Estimates, from a fitted model

For each compound: ML-estimated band-gap energy [eV]; ML-estimated melting temperature [kelvin]; ML-estimated Debye characteristic temperature [K]; ML-estimated thermal conductivity [W/(m K)]
P2Pt3S8 2.09 920 180 4.01
MgZrS0.9Se2.1 1.86 1500 270 1.84
Sn0.9Ga0.1O2 3.92 1926 540 33.0
CsGeInS8Si2 3.16 1114 230 0.80
YFeTeO2 0.99 1655 280 4.83
CrAgGe0.4P1.6S6 1.39 1053 250 1.32
Al0.51In0.49P 2.31 1578 390 19.2
K2Cd0.95Mn0.05Au4S4 2.30 945 130 0.74
Nb2Ag0.9PCu0.1S10 1.60 943 230 1.55
NaErS1.92Se0.08 3.77 1861 310 2.89
Y2S0.92Se0.08O2 4.41 2335 460 6.9
B0.98Y0.02Se 2.68 1290 330 51
Ga2PtBr8 2.50 491 130 0.78
Al0.512Sc0.128In0.13Ga0.23N 3.94 2099 650 6.6
H4O3Zn 5.23 631 380 4.59
Al0.36Ga0.64N 4.17 2258 700 33.1